1. rhombohedral Sr3Nd2Zr3B4O18 [No. 148]: ML-HSE06 (remark: 4f levels left out) estimated E_gap 5.9 eV